crystal  space group  functional  result
CsZnAsS$_{4}$  P2$_{1}$/m  ML-r²SCAN+rVV10  E$_{coh}$ 3.24 eV atom⁻¹
SrMgAl  Imma  ML-r²SCAN  volume 27.0 Å³ per atom